This document contains no calculations or measurements, only machine-learned estimates of what each named method would give. Some random noise has been added.

With exchange and correlation described by ML-predicted HSE06, the binding energy (separated minus paired, all defects neutral) for a defect pair in monolayer WSe2 with a single vanadium adatom next to the Ta adatom is about 2.4 eV.
The ML-predicted HSE06 prediction for the binding energy of the added interstitial of a single S interstitial trapped by a vacancy with four N on neighbouring lattice sites in silicon (remark: all defects neutral) is about 1.75 eV.
Turning to the Au(111)-on-NbC(110) (rock salt structure) interface carrying 1.0e15 C atoms per square centimetre (remark: not checked against measurements), the ML-predicted r2SCAN relaxed interfacial work of separation amounts to 0.8 J/m2.
The entry for a cluster of one P substituted next to a vacancy in silicon with Au at an interstitial site attached records the ML-predicted HSE06 interstitial trapping energy (energy before capture minus energy after, neutral charge states throughout) as about 5.15 eV.
For one Co atom in an interstitial position at the junction of Sc2Pt (relaxed from COD 2106085) and Si(001) (remark: an idealized interface), the best-site segregation energy expected from ML-predicted r2SCAN is about -2.2 eV.
The neutral-state binding energy obtained with ML-predicted HSE06 for one F atom in place of a host S atom as a nearest neighbour of As substituting for S in monolayer WS2 is about 1.98 eV.
The pair binding energy (neutral charge states, negative if unbound) that ML-predicted HSE06 assigns to a single Zr interstitial with the Co_i defect as its nearest neighbour in silicon is 1.4 eV.
When Cr on the Zr sublattice adjacent to one Pd atom in place of a host Zr atom in Hf0.5Zr0.5O2 in hafnia's polar orthorhombic form, with Hf and Zr in alternate (001) planes is treated with ML-predicted HSE06, the neutral-pair binding energy (positive when the pair is more stable than its separate neutral parts) is 1.2 eV.
For bixbyite Y2O3 with the Mo interstitial sitting right next to Ta substituting for Y, ML-predicted HSE06 gives the neutral binding energy (referenced to the two isolated neutral defects, positive if pairing is favoured) as 1.0 eV.
For the neutral binding energy (referenced to the two isolated neutral defects, positive if pairing is favoured) for MoS2 (P63/mmc) with the Se_S substitutional defect sitting right next to interstitial F, the ML-predicted HSE06 value is about 0.85 eV.
Result for the nearest-neighbour configuration of an interstitial Au atom and an extra Zr atom between lattice sites in SiC (F-43m), ML-predicted HSE06 level, pairing energy (isolated neutral defects minus neutral pair, positive if bound): 3.07 eV.
ML-predicted HSE06 predicts the neutral binding energy (referenced to the two isolated neutral defects, positive if pairing is favoured) for one Mn atom in place of a host Al atom and a single As vacancy side by side in AlAs (F-43m) to be 0.3 eV.
Using ML-predicted r2SCAN, we find that the relaxed work of separation (cost per unit area of detaching the film, with the impurity on the more favourable face) for the Cr(110)/ZrO2(111) (baddeleyite structure) interface after the addition of 12.1 atoms/nm² of B (remark: not checked against measurements) is 1.4 J/m2.
Using ML-predicted r2SCAN, we find that the bulk-to-interface segregation energy for one vanadium atom in an interstitial position at the interface between Sc5Si3 and Ge(001) (remark: an idealized interface) is about -3.07 eV.
Our ML-predicted HSE06 estimate of the neutral-pair binding energy for a defect pair in SnO (P4/nmm) with a single N interstitial next to the Cr interstitial is 1.78 eV.
